These calculated values have been blurred a little, so none is exact

formula, system, theory, remark, E_bind for (Al_Si–La_Zr)⁺¹ formed from Al_Si⁺¹ + La_Zr⁰ (positive means attraction) [eV]
zircon-type ZrSiO4, La-Al pair (La_Zr–Al_Si), approximate DFT-HSE06, the host may rearrange around Al_Si–La_Zr(+1), 1.27